PbMo₂O₄ (I4₁/amd) | ML-r²SCAN+U | B0: 98 GPa
Hf5TiC6 (C2/m) | ML-r2SCAN | B0: 248 GPa